Machine-learning estimates, not calculations

We ran ML-HSE06 hybrid DFT on the Cu–Lu complex (Cu_i–Lu_Al) in corundum (aluminum(III) oxide) (remark: shallow levels aren't counted) and found that its ε(+/−) − Ev is 6.93 eV.

We ran ML-estimated HSE06 hybrid DFT on the Cr–P complex (Cr_i–P_C) in 4H-carborundum [P6_3mc] and found that its pair binding energy ((P_C-Cr_i)^2+ from P_C^+ + Cr_i^+, positive means attraction) is -0.42 eV.

We ran ML-estimated HSE06 hybrid DFT on La on In's site next to Ti on In's site in bixbyite In2O3 [Ia-3] (remark: shallow levels aren't counted) and found that its ε(2+/+) − Ev is 0.18 eV.

We ran estimated HSE06 hybrid DFT on the P–Hf complex (P_Zr–Hf_Zr) in monoclinic zirconium(IV) oxide [P2_1/c] (remark: shallow levels aren't counted) and found that its ε(2+/+) − Ev is 0.39 eV.

We ran ML-r2SCAN meta-GGA on Br_i migration in α-quartz germanium(IV) oxide (charge state +3) and found that its migration barrier is 1.21 eV.

We ran ML-estimated HSE06 hybrid DFT on the vacancy–Mo complex (V_N–Mo_Ga) in hexagonal gallium mononitride and found that its pair binding energy ((Mo_Ga-V_N)^2+ from Mo_Ga^+ + V_N^+, positive means attraction) is 0.21 eV.

When Se_i migration in zinc-blende boron nitride (charge state +2) is calculated with estimated r2SCAN meta-GGA, the migration barrier is 2.95 eV.

When the vacancy–Y complex (V_Hf–Y_Hf) in monoclinic hafnium(IV) oxide is calculated with estimated HSE06 hybrid DFT (remark: shallow levels aren't counted), the ε(0/−) − Ev is 1.11 eV.

We ran ML-HSE06 hybrid DFT on the O–Be complex (O_S–Be_Mo) in 2H-moly disulfide (remark: shallow levels aren't counted) and found that its ε(−/2−) − Ev is 0.61 eV.

We ran estimated HSE06 hybrid DFT on the Sb–Hf complex (Sb_Si–Hf_Si) in sinoite (disilicon dinitride oxide) and found that its pair binding energy ((Hf_Si-Sb_Si)^- from Hf_Si^0 + Sb_Si^-, positive means attraction) is 0.46 eV.

We ran estimated r2SCAN meta-GGA on Ti migration by the interstitial mechanism in AlN [P63mc] (wurtzite, charge +3) and found that its migration barrier is 2.03 eV.

When the Ta–Fe complex (Ta_Ga–Fe_Ga) in β-gallium sesquioxide [C2/m] is calculated with ML-estimated HSE06 hybrid DFT (remark: shallow levels aren't counted), the ε(+/0) − Ev is 3.69 eV.

We ran estimated r2SCAN meta-GGA on C migration by the vacancy mechanism in Si3N4 [P63/m] (β-phase, on N's site, paired with a vacancy of N, charge 0) and found that its migration barrier is 5.07 eV.

When Ag on Zn's site next to B on Zn's site in wurtzite ZnO [P63mc] is calculated with ML-predicted HSE06 hybrid DFT (remark: shallow levels aren't counted), the ε(+/0) − Ev is 0.84 eV.

When the Ge–Cd complex (Ge_Si–Cd_Si) in alpha-quartz silicon(IV) oxide is calculated with ML-predicted HSE06 hybrid DFT (remark: shallow levels aren't counted), the ε(0/−) − Ev is 1.86 eV.

We ran ML-predicted HSE06 hybrid DFT on a defect pair of interstitial vanadium and a Ga substitutional in diamond-cubic germanium and found that its pair binding energy (n-type limit, EF = Ec, positive means attraction) is 0.43 eV.

When the Sn–Ba complex (Sn_La–Ba_Al) in rhombohedral lanthanum aluminium oxide [R-3c] is calculated with ML-estimated HSE06 hybrid DFT (remark: shallow levels aren't counted), the ε(3+/2+) − Ev is 0.11 eV.

We ran surrogate HSE06 hybrid DFT on the Mo–C complex (Mo_Ga–C_As) in zinc-blende gallium monoarsenide [F-43m] (remark: shallow levels aren't counted) and found that its ε(+/0) − Ev is 0.46 eV.

When Br on Te's site next to interstitial Fe in zinc-blende CdTe [F-43m] is calculated with ML-HSE06 hybrid DFT, the pair binding energy (neutral defects, positive means attraction) is 0.2 eV.

We ran ML-estimated HSE06 hybrid DFT on the F–Se complex (F_i–Se_Si) in diamond cubic elemental silicon [Fd-3m] and found that its pair binding energy ((Se_Si-F_i)^0 from Se_Si^+ + F_i^-, positive means attraction) is 1.09 eV.

We ran ML-HSE06 hybrid DFT on the vacancy–Na complex (V_O–Na_In) in indium gallium zinc oxide (InGaZnO4) [P2/m] (ordered alloy structure) and found that its pair binding energy ((Na_In-V_O)^0 from Na_In^2- + V_O^2+, positive means attraction) is 1.68 eV.

We ran estimated HSE06 hybrid DFT on the vacancy–Br complex (V_O–Br_O) in cuprite red copper oxide and found that its pair binding energy ((Br_O-V_O)^- from Br_O^- + V_O^0, positive means attraction) is 0.2 eV.

When Zn_i migration in zircon-type ZrSiO4 (charge state 0) is calculated with ML-estimated r2SCAN meta-GGA, the migration barrier is 0.33 eV.

We ran ML-estimated HSE06 hybrid DFT on the K–Si complex (K_i–Si_B) in zinc-blende boron monoarsenide and found that its pair binding energy (neutral defects, positive means attraction) is -0.01 eV.

When C on O's site next to interstitial N in cubic Y2O3 [Ia-3] is calculated with ML-predicted HSE06 hybrid DFT, the pair binding energy (neutral defects, positive means attraction) is 3.74 eV.

When the La–Ga complex (La_Mg–Ga_O) in magnesium monoxide (MgO) [Fm-3m] is calculated with ML-predicted HSE06 hybrid DFT, the pair binding energy (neutral defects, positive means attraction) is 3.63 eV.